Properties predicted by machine learning for known or invented materials

ML-r2SCAN+rVV10 and HSE06 run on PdC2Se2NO (space group P-1, No. 2) finished: static dielectric constant = 6.2
ML-r2SCAN run on Ta2O5 (space group C2/c, No. 15), (110) facet finished: DFT-r2SCAN adsorption energy of atomic fluorine = 1.2 eV